Machine-learning estimates, not calculations

| compound | functional | remark | result |
|---|---|---|---|
| P21/m NbSe3(001) on Fm-3m ZrN(100) | ML-r2SCAN+rVV10 | - | separation work 1.55 J/m2 |
| C15 PrPt₂(111)/hexagonal BeO(0001)A | ML-r2SCAN+rVV10 | this method failed a lab check: work of separation | separation work 2.44 J/m2 |
| rhombohedral BaTiF₆(011̄2)/hexagonal BaAgP(101̄2) | ML-r2SCAN+rVV10 | - | separation work 0.72 J/m2 |
| C2/m Gd3BiO3(100) on Fm-3m Na2S(111) | ML-r2SCAN+rVV10 | - | separation work 0.47 J/m2 |
| cubic Ir(100)/tetragonal TiAl₃(101) | ML-r2SCAN+rVV10 | - | separation work 5.23 J/m2 |
| hexagonal Hf(0001)/orthorhombic Sr₂Sn(101) | ML-r2SCAN+rVV10 | this method failed a lab check: work of separation | separation work 1.89 J/m2 |
| R-3c Zr3O(0001) on P63/mmc CuAlO2(11-20) | ML-r2SCAN+rVV10 | this method failed a lab check: work of separation | separation work 2.27 J/m2 |
| monoclinic Pd₇Se₂(101̄)/tetragonal BaMoO₄(001) | ML-r2SCAN+rVV10 | this method failed a lab check: work of separation | separation work 0.77 J/m2 |
| cubic pyrochlore Ca₂Nb₂O₇(110)/bixbyite Dy₂O₃(110) | ML-r2SCAN+rVV10 | - | separation work 1.43 J/m2 |
| half-Heusler YNiSb(110)/cubic ScNiBi(110) | ML-r2SCAN+rVV10 | - | separation work 3.1 J/m2 |
| rhombohedral PdCoO₂(011̄2)/cubic CdTe(110) | ML-r2SCAN+rVV10 | this method failed a lab check: work of separation | separation work 0.59 J/m2 |
| Tl(0001) on top of MgB-ended MgB₂(101̄4) (aluminium diboride structure) | ML-r2SCAN+rVV10 | this method has passed no lab check, and failed one on pairs that react | ideal work of separation (W_sep) 1.3 J/m2 |